melt-quenched amorphous Si0.92Ti0.08O1.381N0.413 | ML-HSE (remark: a learned potential made the glass) | predicted E_g including tail states: 3.4 eV
RbNa2(O2)2 [P1] | ML-r²SCAN | predicted energy gap: 0.3 eV
Sc10Hf3Bi3 [P-62m], (10-12) surface | ML-r²SCAN | workfunction: 3.4 eV
Ba5Li5S3O2F5 [P4/nmm], substitutional bromine impurity at the sulfur site, optimal growth conditions for forming the defect | ML-r²SCAN with HSE06 band edges (remark: further charges may be stable) | defect formation energy E^f for a mid-gap Fermi level: -0.5 eV
amorphous Sb65Ti29Sc6 oxide | ML-HSE (remark: a learned potential made the glass) | predicted E_g including tail states: 3.8 eV
VB2 on AlGaN2(000-1) | ML-r²SCAN | specific interface energy γ_i: 1.5 J m⁻²
ZnS(110) (F-43m)/Ge(111) (Fd-3m) heterojunction | ML-r²SCAN+rVV10 with HSE06 band edges | hole barrier from the film into the substrate: -2.1 eV
Ti2Pd3Ta [P4/mmm] | ML-r²SCAN | formation energy from the elements: -0.5 eV/atom
ZnCdSe (Zn fraction 0.1875)/In0.0625Al0.625Ga0.3125As0.4375Sb0.5625 heterojunction, (001) orientation, at the in-plane lattice constant of Al0.5625Ga0.4375As0.25Sb0.75 | ML-HSE06+SOC (remark: this method failed a lab check) | hole barrier from the first layer into the second layer: -1.1 eV
Sr3ZnTcO6 [R-3c], (11-20) slab, from the bulk band edges | ML-r²SCAN | E_vac − E_VBM: 2.7 eV
Ni2B on CdSe(0001) | ML-r²SCAN | specific interface energy γ_i: 1.5 J m⁻²
NbO/β-Ga2O3(010) | ML-r²SCAN with HSE06 band edges (remark: this method failed a lab check) | Schottky barrier to the conduction band: 0.3 eV
melt-quenched amorphous (SiO2)0.639(Al2O3)0.313(La2O3)0.048 | an ML model of a learned potential | density (d): 2.8 g cm⁻³
a-Ni58Zn37Hf5 | ML-r²SCAN (remark: a learned potential made the glass; the modulus is about 15% above a fully relaxed glass's) | Young modulus: 105 GPa
ScGaBi2 [P6/mmm], neutral gallium vacancy, in the gallium-rich limit | ML-r²SCAN+rVV10 | E_f: 0.4 eV
InSe(0001) (P63/mmc)/HfZrO4(001) (P21) [ferroelectric hafnia (100)] | ML-r²SCAN+rVV10 (remark: this method failed a lab check) | W_sep: 0.3 J m⁻²
C6H12N2Se2S [P-1] | ML-r²SCAN+rVV10 | hole effective mass m_h*: 5 m0
β-Al0.75In0.5Ga0.75O3/β-(In0.125Ga0.875)2O3 heterojunction, (001) orientation, at the in-plane lattice constant of β-Al0.25In0.25Ga1.5O3 | an ML model of a dielectric-dependent hybrid+SOC (remark: this method failed a lab check) | hole barrier from the first layer into the second layer: 0.1 eV
La4AlAuS8 [P21212] | ML-r²SCAN | m_e*: 1.0 m0
Zn11Se10Cl2 [P-4m2], S on Cl's site | ML-r²SCAN+rVV10 with HSE06 band edges (remark: further charges may be stable) | (+1/0) donor level above the valence band: 0.0 eV
monolayer α-In2Se3 (tetrahedral In down) supported on 1T-TaS2 | ML-r²SCAN+rVV10 | rigid work of separation: 0.2 J m⁻²
Na3Ce2NpHg2Se8 [P3m1], sodium antisite on the cerium site, optimal growth conditions for forming the defect | ML-r²SCAN+rVV10 with HSE06 band edges (remark: further charges may be stable) | defect formation energy E^f for a mid-gap Fermi level: 0.6 eV
TiC/InP(110) | ML-r²SCAN | specific interface energy γ_i: 0.6 J m⁻²
Sc4CO8 [Pnma], (110) surface, from the bulk band edges | ML-r²SCAN | E_vac − E_VBM: 6.9 eV
BiGaO3 [P21/m], substitutional thulium impurity at the bismuth site | ML-r²SCAN with HSE06 band edges (remark: further charges may be stable; 4f levels left out) | (+1/0) donor level above the valence band: 0.5 eV
Ba8Ca4LaGe3Te16 [I4mm] | ML-r²SCAN+rVV10 | plasma energy ħω_p: 1.4 eV
In0.5Al0.5As0.75Sb0.25/InPSb (Sb fraction 0.375) heterojunction, (001) orientation, at the in-plane lattice constant of In0.875Al0.125P | ML-HSE06+SOC (remark: this method failed a lab check) | hole barrier from the first layer into the second layer: -0.3 eV
VGa3Mo2F18 [R-3] | ML-r²SCAN+U and HSE06 | static dielectric constant κ: 5.7
Ta5Ge3 [I4/mcm], neutral tantalum vacancy, in the tantalum-rich limit | ML-GGA-PBEsol | E_f: 1.8 eV
BaHf4O9 [Pmmn], Ba_i migration, ion charge: 2, path: the easiest | ML-r²SCAN on a learned potential's paths | migration barrier: 3.2 eV
Lu(0001) (P63/mmc)/GeSe(001) (Pnma) | ML-r²SCAN+rVV10 (remark: this method failed a lab check) | W_sep: 2.8 J m⁻²
a-Co60Fe18B22 | ML-r²SCAN (remark: a learned potential made the glass) | mass per unit volume: 8.1 g cm⁻³